Task: estimate the ML-r2SCAN with hybrid band edges result for the a-Hf$_{0.7}$Ga$_{0.3}$O$_{1.85}$/GaN interface (remark: a learned potential made the glass; this method failed a lab check).
Answer: electron barrier 1.7 eV

Q: What does ML-r2SCAN with hybrid band edges give for the a-Zr$_{0.8}$Ho$_{0.2}$O$_{1.9}$/GaN interface (remark: a learned potential made the glass; this method failed a lab check; 4f levels left out)?
A: The electron barrier is 1.4 eV.

Q: What does ML-r2SCAN with hybrid band edges give for amorphous Si0.8Zn0.2O1.8 on GaN (remark: a learned potential made the glass; this method failed a lab check)?
A: The electron barrier is 3.0 eV.

Task: estimate the ML-r2SCAN with hybrid band edges result for the a-Ca$_2$La$_2$O$_5$/GaN interface (remark: a learned potential made the glass; this method failed a lab check).
Answer: electron barrier 1.4 eV

Q: What does ML-r2SCAN with hybrid band edges give for the a-La$_{0.5}$Sm$_{0.5}$O$_{1.09}$N$_{0.27}$/GaN interface (remark: a learned potential made the glass; this method failed a lab check; 4f levels left out)?
A: The electron barrier is 0.9 eV.

Task: estimate the ML-r2SCAN with hybrid band edges result for amorphous Tb2Si2O7 on 4H-SiC (remark: a learned potential made the glass; this method failed a lab check; 4f levels left out).
Answer: electron barrier 1.6 eV

Task: estimate the ML-r2SCAN with hybrid band edges result for the a-Ti$_{0.8}$Nd$_{0.2}$O$_{1.9}$/InAs interface (remark: a learned potential made the glass; this method failed a lab check; 4f levels left out).
Answer: electron barrier 2.2 eV

Task: estimate the ML-r2SCAN with hybrid band edges result for amorphous Si0.9V0.1O2.05 on 4H-SiC (remark: a learned potential made the glass; this method failed a lab check).
Answer: electron barrier 2.0 eV

Q: What does ML-r2SCAN with hybrid band edges give for the a-NdScO$_3$/1L-MoSe$_2$ interface (remark: a learned potential made the glass; this method failed a lab check; 4f levels left out)?
A: The electron barrier is 3.1 eV.

Q: What does ML-r2SCAN with hybrid band edges give for amorphous Nb0.8Zr0.2O2.4 on monolayer MoS2 (remark: a learned potential made the glass; this method failed a lab check)?
A: The electron barrier is 0.6 eV.

Q: What does ML-r2SCAN with hybrid band edges give for the a-Hf$_{0.7}$Sc$_{0.3}$O$_{1.85}$/1L-MoSe$_2$ interface (remark: a learned potential made the glass; this method failed a lab check)?
A: The electron barrier is 2.1 eV.